However they are worded, all statements below give machine-learned estimates of the named method's results, not calculations or measurements. Some random noise has been added.

If ML-r2SCAN is used for W at an interstitial site at the interface of NiGe on Si(110) (remark: an idealized interface), the resulting segregation energy (negative when the best interface site is more stable than a site inside the semiconductor) is about -2.3 eV.
Evaluating the dopant segregation energy (best interface site relative to the semiconductor interior, negative if the interface is preferred) for Sb on a host lattice site at the NiSi (MnP type)/Ge(111) interface (remark: an idealized interface) with ML-r2SCAN gives -1.13 eV.
With exchange and correlation described by ML-r2SCAN, the interfacial segregation energy for the Ta interstitial sitting between the Ti3Pt5 film and the Si(111) surface (remark: an idealized interface) is -2.0 eV.
Density functional theory with ML-r2SCAN puts the segregation energy per atom (most stable interface position minus a position inside the semiconductor) for Ni3Si on SiGe(001) with the S_i defect at the interface (remark: an idealized interface) at about -3.4 eV.
ML-r2SCAN | an interface between Pt and Si(110) containing substitutional Sn (remark: an idealized interface) | segregation energy (best interface site versus semiconductor bulk, negative values favour pile-up) | -0.8 eV
Result for one Pt atom in an interstitial position at the plane of contact between YGe and Si(001) (remark: an idealized interface), ML-r2SCAN level, best-site segregation energy: about -2.47 eV.
Turning to interstitial F at the interface that Si(111) forms with IrGe (remark: an idealized interface), the ML-r2SCAN dopant segregation energy amounts to -1.27 eV.
The entry for an interstitial Na atom at the interface that Si(111) forms with Ca2N (relaxed from COD 2200084) (remark: an idealized interface) records the ML-r2SCAN bulk-to-interface segregation energy as -1.0 eV.
Q: What is the ML-r2SCAN bulk-to-interface segregation energy for interstitial vanadium at the interface of Si(001) with an overlayer of Pd2As (remark: an idealized interface)? A: -1.94 eV.
We consider an interstitial Ta atom at the SiGe3(001) face beneath a layer of amorphous ZrO1.71N0.19 (remark: an idealized interface; a learned potential made the glass), for which the ML-r2SCAN minimum segregation energy (interface minus semiconductor interior, at the most favourable site) is about -3.0 eV.
The short answer is that the ML-r2SCAN best-site segregation energy for substitutional P on the Ge site at the interface that Ge(110) forms with ZrNi2Ga (relaxed from COD 1522464) (remark: an idealized interface) is about -1.8 eV.
At the ML-r2SCAN level, the best-site segregation energy for a single Co interstitial sitting between the Al film and the SiGe(110) surface (remark: an idealized interface) is -2.11 eV.
Our ML-r2SCAN estimate of the segregation energy (minimum dopant energy over interface sites minus its energy within the semiconductor) for Al at an interstitial site at the junction of Ti2Pd3 (relaxed from COD 1522188) and SiGe(001) (remark: an idealized interface) is -2.92 eV.
[ML-r2SCAN] The segregation energy (energy change on moving the dopant from inside the semiconductor to its most stable interface site) for Ga at a site normally held by Si at the plane of contact between Nb2Se (relaxed from COD 2106860) and Si(001) (remark: an idealized interface) is -1.26 eV.
Density functional theory with ML-r2SCAN puts the segregation energy (negative when the best interface site is more stable than a site inside the semiconductor) for Sb substituting for Ge at the junction of Re and Ge(001) (remark: an idealized interface) at -0.9 eV.
Density functional theory with ML-r2SCAN puts the segregation energy per dopant atom for Se at a site normally held by Si at the interface that Si(110) forms with YIn3 (remark: an idealized interface) at -3.0 eV.
In the case of the Cu interstitial at the interface between Y3Ge5 (AlB2 type with ordered vacancies) and Si(111) (remark: an idealized interface), the dopant segregation energy from ML-r2SCAN is -0.82 eV.
